Calculated results with some random noise added

A nearest-neighbor pair of Se replacing a Si atom and a S atom occupying a Si site in diamond cubic Si (space group Fd-3m) was studied in approximate HSE06, where its binding energy (attraction positive) for S_Si(+1) + Se_Si(+1) → S_Si–Se_Si(+2) equals 1.8 eV.
Within approximate HSE06, Ca in place of one Hf atom paired with Lu in place of one Hf atom in monoclinic HfO2 (remark: the host may rearrange around Ca_Hf–Lu_Hf(0); the host may rearrange around Ca_Hf(0)) is found to have a binding energy (positive if they attract) (Ca_Hf(0) + Lu_Hf(0) → Ca_Hf–Lu_Hf(0)) of 1.1 eV.